Machine-learning estimates for possibly hypothetical materials

According to ML-DFT-r2SCAN, monoclinic intermetallic La6Ag5 [#12] has a plasmonic quality −ε1/ε2 at 633 nm of 0.7. According to ML-DFT-r2SCAN, Pd3ZnAl2 [P4/mmm] has a plasmonic quality −ε1/ε2 at 633 nm of 3.3. At the ML-DFT-r2SCAN level, tetragonal intermetallic CrNi2Mn [#123] shows a plasmonic quality −ε1/ε2 at 633 nm of 0.0. At the ML-r2SCAN+rVV10 level, triclinic intermetallic Ti13Au2 [#2] shows a plasmonic quality −ε1/ε2 at 633 nm of 0.1.